ML estimates for known or invented materials:

With ML-r2SCAN, we obtain for calcium ferrite (CaFe2O4) (I41/a, tetragonal) (remark: without LO-TO splitting) a highest zone-center phonon of 670 cm-1.
Calculations on fluorite-type ThO2(110) with a Tl(0001) overlayer with ML-r2SCAN+rVV10 (remark: this method failed a lab check) yield a work of separation of 0.66 J/m².
With ML-r2SCAN with HSE06 band edges, we obtain for P vacancy in As17O21P3 (P1) (remark: further charges may be stable) a transition level above valence band (+1/0) of 1.04 eV.
With ML-r2SCAN, we obtain for FeIn3O6 (Pbca, orthorhombic) a formation energy of -1.79 eV/atom.
Calculations on TbBi3O6 (111) (Ia-3, cubic) with ML-r2SCAN yield a surface energy of 0.41 J/m2.
With ML-HSE06, we obtain for Sr6Mo3CrO18 (R3) a predicted band gap of 3.44 eV.
Calculations on a samarium-for-yttrium substitution in yttrium fluoride (YF3) (P-3c1, trigonal) with an ML model of the study of a defect (r2SCAN, against HSE06's band edges) (remark: further charges may be stable) yield a defect's formation energy in mid-gap, under the growth that favours it of 0.04 eV.
With ML-r2SCAN, we obtain for Hf9Sn2GeO24 (C2) a predicted band gap of 4.30 eV.
With ML-r2SCAN+U and HSE06, we obtain for Mn5Ga5Sb3As2O30 (P-1, triclinic) a static dielectric constant of 14.5.
With ML-r2SCAN, we obtain for Ba2IrAgCu6 (I-4, tetragonal) a shear modulus of 22.2 GPa.
Calculations on a GaAs/AlxGa1−xSb (x = 0.3125) heterostructure, strained to GaSb (110) with ML-HSE06 with spin–orbit coupling (remark: this method failed a lab check) yield a hole barrier from the first layer into the second of -0.18 eV.
With ML-r2SCAN+rVV10 with HSE06 band edges, we obtain for Y2Ge2O7(001) contacted by RuO2(100) (remark: this method failed a lab check) an electron barrier of 2.87 eV.
Calculations on a-Zn0.44Ga0.25Ta0.2In0.11O1.48 with ML-r2SCAN (remark: a learned potential made the glass) yield a static dielectric constant of 14.8.
With ML-r2SCAN, we obtain for PdAs2 on AlN(10-10) an interface energy of 2.41 J/m².
With ML-r2SCAN, we obtain for W3N5 (Cmcm) a formation energy of -0.40 eV/atom.
With ML-r2SCAN, we obtain for the HfOs/SiGe(110) interface an interface energy of 1.00 J/m².
Calculations on a-Ge17Si16Te67 with ML-r2SCAN+rVV10 (remark: a learned potential made the glass) yield a density of 4.88 g/cm³.
Calculations on Im-3m V(110) on Fddd Sc2S3(001) with ML-r2SCAN+rVV10 with HSE06 band edges (remark: this method failed a lab check) yield an electron barrier of 0.11 eV.
With ML-r2SCAN+rVV10, we obtain for a-Hf0.42Nb0.27La0.26Y0.05O1.98 (remark: a learned potential made the glass) a density of 6.99 g/cm³.
With ML-r2SCAN, we obtain for Co2TiIn (001) (Pmma, orthorhombic) a surface energy of 0.68 J/m2.
With ML-r2SCAN, we obtain for the (011) surface of NiPtS2 (Pmmm) a work function of 5.51 eV.
With ML-PBEsol+U, we obtain for K3Sb4AsO12 (P1, triclinic) an electronic permittivity of 3.42.
With ML-r2SCAN+rVV10, we obtain for ruthenium diboride-type OsB2(110) with a W(110) overlayer (remark: this method failed a lab check) a work of separation of 5.16 J/m².
Calculations on Ca8Sn2Te9 (R-3m, rhombohedral) with ML-r2SCAN yield a mean linear thermal expansion at 300 K of 16.2 ppm/K.
With ML-r2SCAN on a learned potential's paths, we obtain for sulfur diffusing interstitially in C14H13N3OS (P-1, triclinic) (ion charge: 2, path: the easiest) a migration barrier of 0.68 eV.
With ML-r2SCAN+rVV10 with HSE06 band edges, we obtain for Ba3In2O6(001) contacted by PrMg(110) (remark: this method failed a lab check; 4f levels left out) an electron barrier of -0.45 eV.
With an ML model of a learned potential, we obtain for a-Si0.81Sc0.19O1.905 a density of 2.38 g/cm³.
With ML-r2SCAN+rVV10, we obtain for a-ZrYAlOxNy (Zr:Y:Al = 82:10:8, O:N = 67:33) (remark: a learned potential made the glass) a Young's modulus of 144 GPa.
With ML-r2SCAN+rVV10, we obtain for a HoMg(100)/NdTe(100) junction (remark: this method failed a lab check) a work of separation of 1.36 J/m².
Calculations on Fe3CoBi (11-23) (R-3m, rhombohedral) with ML-r2SCAN yield a surface energy of 1.01 J/m2.
Calculations on a Ni3P(110)/LaYO3(110) junction with ML-r2SCAN+rVV10 (remark: this method failed a lab check) yield a work of separation of 1.44 J/m².
With ML-r2SCAN, we obtain for a (100)-oriented surface of calcium silicon nitride (CaSiN2) (P21/c, monoclinic) an ionization potential of 2.67 eV.